Estimates, from a fitted model

For each compound: ML-estimated enthalpy of formation [eV per atom]; ML-estimated bulk modulus [GPa]
FeBaGe2O6: -2.2 89
GdSbF8: -3.1 34.2
Cu8GeTe6: -0.14 57
lithium cerium fluoride LiCeF4: -4.0 75
GdHO2: -2.8 104
MnGaScSe4: -1.2 48.1
molybdenum silicide Mo6Si31: -0.23 158
Cs3AgMo2O8: -2.0 28.6
Ho-Ti compound HoTi3: -0.03 80
Li2S4Se: -0.64 21.3
Na3IrF6: -2.4 45.1
EuBr3 (europium tribromide): -2.0 23.8
magnesium antimonide MgSb3: -0.20 37.4
Zn-Ga compound Zn2Ga: -0.05 74
Na2ZnGaF7: -2.9 59
Zr0.8Cu0.2O2: -3.3 174
orthorhombic KBrO2F2 [Pca21]: -1.1 15.9
Ce-Sn compound CeSn2: -0.68 59
Pb2Li2CsBr3Cl6: -1.4 15.3
PbMg0.2Nb0.4Ti0.34Mo0.06O3: -2.3 92
barium scandium vanadium oxide Ba2ScVO6: -3.3 141
CCs2F6: -2.7 12.9
Pb3FeBr3O3: -1.2 29.6
Li3Ge2: -0.32 39.2
P2Te: -0.05 27.2
cubic neodymium tin sulfide Nd2Sn2S7 [Fd-3m]: -1.4 76
Li8SiSe6: -1.3 33.9
Mg2In3 [Pnnm]: -0.14 43.8
nickel nitride Ni7N3: 0.02 208
Ta-Mg compound Ta3Mg2: 0.08 115
lanthanum cerium nitride La0.98Ce0.02N0.94: -1.6 120
tantalum antimonide TaSb: -0.24 138